Surrogate-model predictions

Mg(0001) bonded to Ti2N(110); ML-estimated r²SCAN+rVV10 (remark: this method has passed no lab check, and failed one on pairs that react); interface separation energy 2.2 J m-2
P-43m Cu3TaS4(110) on F-43m AlAs(110); ML-estimated r²SCAN+rVV10; work of separation per unit area 0.9 J m-2